According to ML-r2SCAN, a neutral S vacancy in AlLuS4 (P2/c) (S-rich) has an E_f of 0.47 eV. At the ML-HSE06 level, Bi8Te7Rh8SeO48 (P-1, triclinic) shows an optical dielectric constant of 5.70. According to ML-r²SCAN with HSE06 band edges, the interface between BaSi6 and O-terminated diamond(100) (remark: this method failed a lab check) has an n-type barrier height of 2.95 eV. According to ML-r2SCAN, a dilute Ba dopant in Ta (Im-3m, cubic) has a solution energy E_sol (elemental solute reference) of 5.01 eV.